compound, space group, method, remark, result
MgTi(PO4)2, C2/m, ML-r²SCAN, -, ε_∞ (r2SCAN) 3.46
cubic LaRh2 (110) on monoclinic Ba3As14 (010), -, ML-r2SCAN+rVV10 with HSE06 band edges, this method failed a lab check, n-type Schottky barrier 0.96 eV